Compound & Symmetry & Functional & Bulk modulus K [GPa] \\
\hline
Cu$_{2}$Sr$_{2}$Ba & Pmm2 & ML-r2SCAN+rVV10 & 19.8 \\